crystal	functional	remark	density [g/cm³]
amorphous (ZnO)$_{0.713}$(Ga$_2$O$_3$)$_{0.117}$(MgO)$_{0.117}$(In$_2$O$_3$)$_{0.053}$	ML-r²SCAN+rVV10	a learned potential made the glass	5.37
amorphous (SnO$_2$)$_{0.42}$(ZnO)$_{0.41}$(MgO)$_{0.17}$	ML-r²SCAN+rVV10	a learned potential made the glass	5.84
amorphous Nb48Ni24La19Ti9 oxide	ML-r²SCAN+rVV10	a learned potential made the glass	5.14
amorphous Ti42Al30Si28 oxide	ML-r²SCAN+rVV10	a learned potential made the glass	3.13
amorphous (SnO$_2$)$_{0.695}$(ZnO)$_{0.2}$(In$_2$O$_3$)$_{0.053}$(SiO$_2$)$_{0.053}$	ML-r²SCAN+rVV10	a learned potential made the glass	6.29
amorphous Ge$_{50}$As$_8$Se$_{27}$S$_{15}$ (at.%)	ML-r²SCAN+rVV10	a learned potential made the glass	4.51
amorphous Fe59La41 oxide	ML-r²SCAN+rVV10	a learned potential made the glass	5.80
amorphous Ge$_{46}$Te$_{40}$Se$_{14}$ (at.%)	ML-r²SCAN+rVV10	a learned potential made the glass	5.32
amorphous SiO$_2$–SnO$_2$ (79 mol% SiO$_2$, 21 mol% SnO$_2$)	ML-r²SCAN+rVV10	a learned potential made the glass	2.98
amorphous Si45Al43Sc12 oxynitride with 47% N	ML-r²SCAN+rVV10	a learned potential made the glass	3.07
amorphous P50Hf50 oxynitride with 14% N	ML-r²SCAN+rVV10	a learned potential made the glass	5.69
amorphous Co$_{72}$Y$_{18}$Nb$_{10}$ (at.%)	ML-r2SCAN	a learned potential made the glass	7.52
amorphous Mg$_{45}$Te$_{15}$Se$_{40}$ (at.%)	ML-r²SCAN+rVV10	a learned potential made the glass	4.05
amorphous Si$_{24}$P$_{18}$Se$_{58}$ (at.%)	ML-r²SCAN+rVV10	a learned potential made the glass	3.26
amorphous Nb$_{23}$Sb$_{52}$Se$_{25}$ (at.%)	ML-r²SCAN+rVV10	a learned potential made the glass	6.06
amorphous Zr33Si24Ti22B21 oxide	ML-r²SCAN+rVV10	a learned potential made the glass	3.65